Predictions of a model fitted to DFT for materials that may not exist:

ML-r2SCAN+rVV10 predicts that Cs3Y3HfS8 (space group R-3m) (remark: without LO-TO splitting) has a highest zone-center phonon of 316 cm-1. ML-DFT (r2SCAN) gives Ba7Ga(BO3)6 (space group Imm2) (remark: without LO-TO splitting) a highest zone-center phonon of 1296 cm-1. ML-HSEsol predicts that TeS2 (space group R-3m) (remark: without LO-TO splitting) has a highest zone-center phonon of 316 cm-1. ML-DFT (r2SCAN) predicts that K4ZrRuI6Cl6O36 (space group P-1) (remark: without LO-TO splitting) has a highest zone-center phonon of 1074 cm-1.